1. Li3Ge2N3O11 in P4332: ML-r²SCAN+rVV10 volumetric mass density 2.96 g/cm^3